Estimated by a model fitted to DFT

Q: What does surrogate HSE06 give for Be on the C site paired with Li in place of one C atom in cubic diamond (C) (remark: shallow levels aren't counted)?
A: The depth of the -2/-3 level below the CBM is 0.72 eV.

Task: estimate the surrogate HSE06 result for substitutional Fe on the Hf site adjacent to interstitial N in monoclinic HfO2 (remark: shallow levels aren't counted).
Answer: ε(0/-1) measured down from the conduction band edge 2.95 eV

Q: What does surrogate HSE06 give for a nearest-neighbor pair of silicon substituting for zirconium and iron replacing a zirconium atom in monoclinic ZrO2 (remark: shallow levels aren't counted)?
A: The transition level below conduction band (+3/+2) is 4.98 eV.

Q: What does ML-estimated HSE06 give for Sb on Si's site next to interstitial vanadium (V, which isn't a vacancy) in diamond cubic Si (Fd-3m) (remark: shallow levels aren't counted)?
A: The E_c − ε(+2/+1) is 0.51 eV.